Ga-ended Ti2GaC(0001) covered by cobalt(0001) was studied in ML-r²SCAN+rVV10 (remark: this method failed a lab check), where its interfacial cleavage energy equals 3.69 J m-2.
Au2Cu10Ga2Zn21 [R-3m] was studied in ML-r2SCAN meta-GGA, where its bulk elastic modulus equals 113 GPa.
Within ML-r2SCAN meta-GGA, a-SiO2–B2O3–Nb2O5 (75 mol% SiO2, 17.5 mol% B2O3, 7.5 mol% Nb2O5) (remark: a learned potential made the glass) is found to have a static dielectric constant of 4.53.
The (0 0 1) surface of AlGaPdRu [Pmmm] was studied in ML-RPBE, where its E_ads(O) from RPBE equals 0.29 eV.
The (0 0 1) surface of Bi2N3SbSe6Th3 [P4/nmm] was studied in ML-DFT (PBEsol), where its E_vac − EF equals 4.66 eV.
Within ML-r2SCAN meta-GGA, the (3 1 0) surface of Ge3La3Si2 [Cmcm] is found to have an E_vac − EF of 3.49 eV.
Al and Sb on each other's sites in AlSb [F-43m] (charge: 0) was studied in ML-r2SCAN meta-GGA, where its E_f (close antisite pair) equals 2.87 eV.
a-HfO2–GeO2–ZrO2–La2O3 (49 mol% HfO2, 27.1 mol% GeO2, 19.8 mol% ZrO2, 4.2 mol% La2O3) was studied in ML-r²SCAN with HSE06's shift (remark: a learned potential made the glass; this method failed a lab check), where its predicted Tauc-plot optical bandgap equals 5.33 eV.
amorphous Ta55B23Hf22 was studied in ML-r2SCAN meta-GGA (remark: a learned potential made the glass; the modulus is about 15% above a fully relaxed glass's), where its elastic modulus equals 166 GPa.
a-Ge24As38Se27S11 (at.%) was studied in ML-r²SCAN+rVV10 (remark: a learned potential made the glass), where its formation energy relative to the pure elements equals -0.06 eV atom⁻¹.
Within ML-r2SCAN meta-GGA, Pt with S in solid solution (450 K) is found to have a Gibbs free energy of grain boundary segregation of -1.27 eV.
Within ML-r²SCAN+rVV10, the PdBi2/ML zirconium triselenide contact is found to have an unrelaxed W_sep of 0.64 J m-2.
Within ML-r²SCAN+rVV10, the (1 1 0) surface of CaInTe2 [P4/mmm] is found to have a γ_surf of 0.39 J m-2.
amorphous Hf50Si23Lu19Al8 oxide was studied in ML-r²SCAN with HSE06's shift (remark: a learned potential made the glass; this method failed a lab check), where its predicted Tauc-plot optical bandgap equals 5.76 eV.
Within ML-r2SCAN meta-GGA, Mo with Ir in solid solution (450 K) is found to have a Gibbs free energy of grain boundary segregation of -1.31 eV.
Within ML-RPBE, the (1 0 -1) surface of AsNb5Se3 [Cm] is found to have an E_ads(H) from RPBE of -0.02 eV.
Within ML-r²SCAN with HSE06 band edges, N on Se's site in Th2Se5 [Pbcn] (in the growth that favours it most) (remark: further charges may be stable) is found to have a formation energy with the Fermi level at midgap of 2.48 eV.
Within ML-r²SCAN+rVV10, Ag3CoTe12Ti4 [Cm] is found to have an ωp of 1.77 eV.
Within ML-r2SCAN meta-GGA, NiReTe [F-43m] is found to have a predicted Eg of 0.00 eV.
The (11-22) surface of RbAg3In2 [P6/mmm] was studied in ML-r2SCAN meta-GGA, where its γ_surf equals 0.49 J m-2.
Within ML-r2SCAN meta-GGA, Sc3InS6 [C2/c] is found to have an ε(0) of 22.4.
Within ML-r²SCAN0, LiMoO6Sb [Pna2_1] is found to have a high-frequency dielectric constant ε∞ of 4.08.
Within ML-r²SCAN+rVV10, the (11-23) surface of Cl24Cu6InSn4Y [P312] is found to have a γ_surf of 0.20 J m-2.
Ni2CoTi3(PO4)6 [R3] was studied in ML-r²SCAN+U, where its average electron effective mass equals 35 m₀.